Values estimated by a neural network for materials that may not exist.

ML-r²SCAN run on Sr5As3H in C2/m finished: conduction-band effective mass = 1.0 m0
ML-r²SCAN run on AgCoS2 in R-3m finished: conduction-band effective mass = 0.4 m0